Machine-learning estimates for possibly hypothetical materials:

ML-r2SCAN+rVV10 predicts that hexagonal NbN(101̄0) on top of hexagonal Zr₅Si₃(101̄0) has a contact potential difference of 2.03 eV.